ML estimates (not simulated directly)

With ML-r²SCANh, we obtain for scandium tellurate in #14 an electronic part of the relative permittivity (εel) of 3.78.
With ML-DFT-HSE06, we obtain for Rb₃Al₂P₃ in #11 a predicted band gap of 2.32 eV.